Lu4Sb3P (space group I-42m) was studied in ML-r²SCAN+rVV10, where its bulk modulus equals 70 GPa.
BeK$_4$As$_2$ (space group R-3m) was studied in ML-r²SCAN+rVV10, where its hole mass equals 4 m_e.
Fe$_5$As$_4$O$_{16}$(01-2) (space group P-1) was studied in ML-r2SCAN, where its surface energy equals 0.6 J/m2.
Within ML-RPBE, Al$_2$Si(01-11) (space group P-3m1) is found to have an adsorption energy of O by RPBE of -1.5 eV.
Within ML-DD-RSH-CAM, S vacancy in RaSe3S4 (space group P3) (remark: further charges may be stable) is found to have a transition level above valence band (0/-1) of 2.0 eV.
amorphous As80Ta20 oxide was studied in ML-r2SCAN (remark: a learned potential made the glass), where its formation energy equals -2.1 eV/atom.
Within ML-r2SCAN, Zr$_8$O$_{15}$H$_2$ (space group Pmm2) is found to have an electron effective mass of 2.3 m_e.
SnSeS(100) (space group C2/m) was studied in ML-r²SCAN+rVV10, where its surface energy equals 0.2 J/m2.
Within ML-r²SCAN+rVV10, amorphous B81Y19 oxide (remark: a learned potential made the glass) is found to have a density of 2.9 g/cm³.
Within ML-r²SCAN+rVV10, SnHf$_6$Pt$_7$S$_{28}$ (space group R-3) is found to have a shear modulus of 23 GPa.
Within ML-HSE06, AlAsS(100) (space group P2$_1$3) (from the bulk band edges) is found to have an ionization potential of 5.7 eV.
a-Ti$_{28.6}$Si$_{3.4}$Y$_{1.7}$O$_{66.4}$ was studied in ML-r2SCAN (remark: a learned potential made the glass), where its formation energy equals -2.8 eV/atom.
a-Si$_{0.8}$Al$_{0.2}$O$_{1.9}$ on top of Ge was studied in ML-r²SCAN with hybrid band edges (remark: a learned potential made the glass; this method failed a lab check), where its electron barrier equals 4.4 eV.
Within ML-r2SCAN, Mn$_3$Sc$_2$Si (space group P6$_3$) is found to have a shear modulus of 68 GPa.
FeMnMg$_4$S$_2$O$_{12}$ (space group P2$_1$/c) was studied in ML-r²SCAN and HSE06, where its static dielectric constant equals 9.
TaLiSiO$_5$ (space group P2$_1$/c) was studied in ML-r2SCAN, where its bulk modulus equals 111 GPa.